Learned estimates of DFT results for materials that may not exist

Y3Hf8AlN4 in P-31m, No. 162 by ML-DFT (r2SCAN) → ρ(300 K) 73 μΩ-cm
PtLaZn2 in Fm-3m, No. 225 by ML-DFT (r2SCAN) → ρ(300 K) 54 μΩ-cm
O2AlGa in F-43m, No. 216 by ML-DFT (r2SCAN) → ρ(300 K) 27.1 μΩ-cm
HfAs2 in I4/mcm by ML-PBEsol + spin-orbit coupling → ρ(300 K) 37.1 μΩ-cm
Na2Ca3Ag3Sb8 in P3m1, No. 156 by ML-PBEsol + spin-orbit coupling → ρ(300 K) 62 μΩ-cm
HfTaO2 in P4/mmm, No. 123 by ML-DFT (r2SCAN) → ρ(300 K) 19.6 μΩ-cm
Ni2RhP in I-4, No. 82 by ML-PBEsol + spin-orbit coupling → ρ(300 K) 51 μΩ-cm
RhGe in P213 by ML-DFT (r2SCAN) → ρ(300 K) 65 μΩ-cm
Ir7Pt in Im-3m, No. 229 by ML-DFT (PBEsol) → ρ(300 K) 6.9 μΩ-cm
Sc12Cr2Sn2Sb9Se7 in Pm, No. 6 by ML-DFT (r2SCAN) → ρ(300 K) 73 μΩ-cm
Li3Zn5Ga8Fe15Ag in R3m, No. 160 by ML-PBEsol + spin-orbit coupling → ρ(300 K) 41.3 μΩ-cm
Sc3B4F in P-421m, No. 113 by ML-DFT (r2SCAN) → ρ(300 K) 25.1 μΩ-cm
Ti4YInN2 in I41/acd by ML-DFT (r2SCAN) → ρ(300 K) 56 μΩ-cm
B2 ZnRh by ML-DFT (r2SCAN) → ρ(300 K) 4.48 μΩ-cm
Sn3Si4 in C2/m, No. 12 by ML-DFT (PBEsol) → ρ(300 K) 26.0 μΩ-cm
NiCo3 in Cmmm by ML-DFT (r2SCAN) → ρ(300 K) 2.51 μΩ-cm
Y4AlSb5At5Au in P4/mmm by ML-PBEsol + spin-orbit coupling → ρ(300 K) 41.5 μΩ-cm
Fe9Si16Tc3P8 in P-3m1, No. 164 by ML-DFT (r2SCAN) → ρ(300 K) 42.3 μΩ-cm
CaPd4Ge12 in Im-3, No. 204 by ML-DFT (r2SCAN) → ρ(300 K) 88 μΩ-cm
Ca2Ni2Ag in Immm, No. 71 by ML-DFT (r2SCAN) → ρ(300 K) 10.4 μΩ-cm
K7Sc16Se13 in Pmm2, No. 25 by ML-DFT (r2SCAN) → ρ(300 K) 84 μΩ-cm
CaBa2MgB in P4mm by ML-DFT (PBEsol) → ρ(300 K) 45.7 μΩ-cm
Ca2AgGa in Fm-3m by ML-DFT (PBEsol) → ρ(300 K) 25.4 μΩ-cm
Zr5MnSb3 in P63/mcm, No. 193 by ML-DFT (r2SCAN) → ρ(300 K) 78 μΩ-cm
BaGe3 in P63/mmc, No. 194 by ML-DFT (PBEsol) → ρ(300 K) 32.6 μΩ-cm
YbFeO2 in Amm2 by ML-DFT (r2SCAN) → ρ(300 K) 50 μΩ-cm
Ca3Ag2 in Immm, No. 71 by ML-DFT (r2SCAN) → ρ(300 K) 15.3 μΩ-cm
Sr21Ca10Cu4Pd in I4mm by ML-DFT (r2SCAN) → ρ(300 K) 49 μΩ-cm
LuHg in Pm-3m by ML-DFT (r2SCAN) → ρ(300 K) 20.6 μΩ-cm
Y2Fe3Ni in R-3m, No. 166 by ML-DFT (r2SCAN) → ρ(300 K) 29.3 μΩ-cm
Rb6Mg5In14Ag2Pd5 in F-43m, No. 216 by ML-DFT (r2SCAN) → ρ(300 K) 56 μΩ-cm
AlCu5Si4Ge2Mo3 in P4mm, No. 99 by ML-DFT (r2SCAN) → ρ(300 K) 19.2 μΩ-cm